(1 0 0) C2 In1 Pb1 Sc6 surface (Pm-3m) by ML-r²SCAN+rVV10 => surface energy σ 1.56 J m-2